formula	space group	case	theory	result
Ba2NiSbO6	P21/m, No. 11	-	ML-r²SCAN+U	magnetic moment per atom 0.094 Bohr magnetons per atom
BaCrO3	P21/c	at 300 K	ML-r2SCAN meta-GGA	heat-capacity-weighted mean anharmonic linewidth relative to frequency (%) 3.12